# Values estimated by a neural network

We ran ML-r2SCAN on NiNb₅Ti₆ (space group Immm) and found that its bulk modulus B is 139 GPa.
When GdSbO₃ (space group Pnma) (temp. 300 K) is calculated with ML-r²SCAN+U, the isotopically pure lattice thermal conductivity is 3 W m-1 K-1.